# Surrogate-model predictions for materials that may not exist (not simulated directly)

Calculations on an anti-ThCr2Si2-type Gd₂BiO₂(101) contact on cubic KTaO₃(110) with ML-r²SCAN+rVV10 with HSE06 band edges (remark: this method failed a lab check; 4f levels left out) yield an electron barrier height of -0.24 eV.

Calculations on a tetragonal Nb₅Se₄(100) contact on orthorhombic Ca₂Ge(001) with ML-r²SCAN+rVV10 with HSE06 band edges (remark: this method failed a lab check) yield an electron barrier height of 0.75 eV.

With ML-r²SCAN+rVV10 with HSE06 band edges, we obtain for a fcc Pt(110) contact on rhombohedral CdCl₂(0001) (remark: this method failed a lab check) an electron barrier height of 0.61 eV.

Calculations on a hexagonal LiPd(101̄0) contact on rhombohedral AlF₃(011̄2) with ML-r²SCAN+rVV10 with HSE06 band edges (remark: this method failed a lab check) yield an electron barrier height of 2.63 eV.

Calculations on a fcc Pt(110) contact on cubic C(111), lattice match 3 with ML-r²SCAN+rVV10 with HSE06 band edges (remark: this method failed a lab check) yield an electron barrier height of 4.33 eV.

With ML-r²SCAN+rVV10 with HSE06 band edges, we obtain for a rock-salt InTe(111) contact on orthorhombic RbO(011), lattice match 2 (remark: this method failed a lab check) an electron barrier height of 2.70 eV.

With ML-r²SCAN+rVV10 with HSE06 band edges, we obtain for a hcp Tl(101̄0) contact on orthorhombic ScAlO₃(110) (remark: this method failed a lab check) an electron barrier height of 2.58 eV.

With ML-r²SCAN+rVV10 with HSE06 band edges, we obtain for an orthorhombic ScSi(111) contact on tetragonal ZnSiAs₂(100) (remark: this method failed a lab check) an electron barrier height of 1.10 eV.

With ML-r²SCAN+rVV10 with HSE06 band edges, we obtain for a trigonal SiTe₂(011̄1) contact on orthorhombic Ag₂BaSnSe₄(010) (remark: this method failed a lab check) an electron barrier height of 0.75 eV.

With ML-r²SCAN+rVV10 with HSE06 band edges, we obtain for a tetragonal NbPd₃(001) contact on orthorhombic La₃TaO₇(001), lattice match 2 (remark: this method failed a lab check) an electron barrier height of 1.27 eV.

Calculations on a C15 YPt₂(100) contact on rhombohedral Ga₂O₃(011̄2) with ML-r²SCAN+rVV10 with HSE06 band edges (remark: this method failed a lab check) yield an electron barrier height of 0.96 eV.

Calculations on a cubic TiRu(100) contact on orthorhombic Si₂N₂O(110) with ML-r²SCAN+rVV10 with HSE06 band edges (remark: this method failed a lab check) yield an electron barrier height of 3.39 eV.